Machine-learning estimates, not calculations

[ML-r2SCAN+rVV10] film of cubic SrTl(110) on tetragonal Sn(100): W_sep = 1.32 J/m2